{"compound": "VS2/single-layer α-In2Se3 (tetrahedral In down) junction", "method": "ML-r2SCAN+rVV10 with HSE06 band edges", "remark": "this method failed a lab check", "electron barrier [eV]": 1.28}
{"compound": "Re(0001)/single-layer GeSe junction", "method": "ML-r2SCAN+rVV10 with HSE06 band edges", "remark": "this method failed a lab check", "electron barrier [eV]": 0.90}
{"compound": "TaC(100)/single-layer arsenene junction", "method": "ML-r2SCAN+rVV10 with HSE06 band edges", "remark": "this method failed a lab check", "electron barrier [eV]": 0.29}
{"compound": "NiSi2(111)/single-layer PtSe2 junction", "method": "ML-r2SCAN+rVV10 with HSE06 band edges", "remark": "this method failed a lab check", "electron barrier [eV]": 0.81}
{"compound": "VN(100)/single-layer MoSi2N4 junction", "method": "ML-r2SCAN+rVV10 with HSE06 band edges", "remark": "this method failed a lab check", "electron barrier [eV]": 0.17}
{"compound": "monolayer SnSe2 on Ru(10-10)", "method": "ML-r2SCAN+rVV10 with HSE06 band edges", "remark": "this method failed a lab check", "electron barrier [eV]": 0.38}
{"compound": "Os(10-10)/single-layer BiOI junction", "method": "ML-r2SCAN+rVV10 with HSE06 band edges", "remark": "this method failed a lab check", "electron barrier [eV]": -0.44}
{"compound": "Pd(100)/single-layer SnSe2 junction", "method": "ML-r2SCAN+rVV10 with HSE06 band edges", "remark": "this method failed a lab check", "electron barrier [eV]": 0.15}
{"compound": "monolayer WS2 on Cu(100)", "method": "ML-r2SCAN+rVV10 with HSE06 band edges", "remark": "this method failed a lab check", "electron barrier [eV]": 0.64}
{"compound": "Mg(0001)/single-layer WSSe (Se side down) junction", "method": "ML-r2SCAN+rVV10 with HSE06 band edges", "remark": "this method failed a lab check", "electron barrier [eV]": 0.66}
{"compound": "ZrN(100)/single-layer GaTe junction", "method": "ML-r2SCAN+rVV10 with HSE06 band edges", "remark": "this method failed a lab check", "electron barrier [eV]": 0.30}
{"compound": "Zn(10-10)/single-layer α-In2Se3 (octahedral In down) junction", "method": "ML-r2SCAN+rVV10 with HSE06 band edges", "remark": "this method failed a lab check", "electron barrier [eV]": -0.49}
{"compound": "ZrC(100)/single-layer HfSe2 junction", "method": "ML-r2SCAN+rVV10 with HSE06 band edges", "remark": "this method failed a lab check", "electron barrier [eV]": 0.17}
{"compound": "Ca2N/single-layer SnO junction", "method": "ML-r2SCAN+rVV10 with HSE06 band edges", "remark": "this method failed a lab check", "electron barrier [eV]": 1.60}
{"compound": "NiTe2/single-layer WSSe (Se side down) junction", "method": "ML-r2SCAN+rVV10 with HSE06 band edges", "remark": "this method failed a lab check", "electron barrier [eV]": 1.25}
{"compound": "TaS2/single-layer SnO junction", "method": "ML-r2SCAN+rVV10 with HSE06 band edges", "remark": "this method failed a lab check", "electron barrier [eV]": 3.28}
{"compound": "Pt3Sn(111)/single-layer antimonene junction", "method": "ML-r2SCAN+rVV10 with HSE06 band edges", "remark": "this method failed a lab check", "electron barrier [eV]": 0.82}
{"compound": "Ir(100)/single-layer PtS2 junction", "method": "ML-r2SCAN+rVV10 with HSE06 band edges", "remark": "this method failed a lab check", "electron barrier [eV]": 1.27}
{"compound": "TiS2/single-layer MoSSe (Se side down) junction", "method": "ML-r2SCAN+rVV10 with HSE06 band edges", "remark": "this method failed a lab check", "electron barrier [eV]": 1.81}
{"compound": "ZrC(100)/single-layer PdSe2 junction", "method": "ML-r2SCAN+rVV10 with HSE06 band edges", "remark": "this method failed a lab check", "electron barrier [eV]": 0.86}
{"compound": "Rh(100)/single-layer PbI2 junction", "method": "ML-r2SCAN+rVV10 with HSE06 band edges", "remark": "this method failed a lab check", "electron barrier [eV]": 1.19}
{"compound": "monolayer Bi2Te3 on Td-WTe2", "method": "ML-r2SCAN+rVV10 with HSE06 band edges", "remark": "this method failed a lab check", "electron barrier [eV]": -0.25}
{"compound": "Re(10-10)/single-layer arsenene junction", "method": "ML-r2SCAN+rVV10 with HSE06 band edges", "remark": "this method failed a lab check", "electron barrier [eV]": 1.01}
{"compound": "Cu3Au(111)/single-layer MoSSe (Se side down) junction", "method": "ML-r2SCAN+rVV10 with HSE06 band edges", "remark": "this method failed a lab check", "electron barrier [eV]": 0.76}
{"compound": "Bi(0001)/single-layer arsenene junction", "method": "ML-r2SCAN+rVV10 with HSE06 band edges", "remark": "this method failed a lab check", "electron barrier [eV]": 0.52}
{"compound": "monolayer α-In2Se3 (octahedral In down) on NbS2", "method": "ML-r2SCAN+rVV10 with HSE06 band edges", "remark": "this method failed a lab check", "electron barrier [eV]": 0.71}
{"compound": "monolayer MoTe2 on HfTe2", "method": "ML-r2SCAN+rVV10 with HSE06 band edges", "remark": "this method failed a lab check", "electron barrier [eV]": 1.10}
{"compound": "monolayer GaS on Sn(100)", "method": "ML-r2SCAN+rVV10 with HSE06 band edges", "remark": "this method failed a lab check", "electron barrier [eV]": 0.67}
{"compound": "VSe2/single-layer BiOI junction", "method": "ML-r2SCAN+rVV10 with HSE06 band edges", "remark": "this method failed a lab check", "electron barrier [eV]": 0.38}
{"compound": "monolayer Bi2Se3 on Sb(01-12)", "method": "ML-r2SCAN+rVV10 with HSE06 band edges", "remark": "this method failed a lab check", "electron barrier [eV]": -0.73}
{"compound": "NbN(100)/single-layer arsenene junction", "method": "ML-r2SCAN+rVV10 with HSE06 band edges", "remark": "this method failed a lab check", "electron barrier [eV]": 0.34}
{"compound": "TiTe2/single-layer PtSe2 junction", "method": "ML-r2SCAN+rVV10 with HSE06 band edges", "remark": "this method failed a lab check", "electron barrier [eV]": 0.89}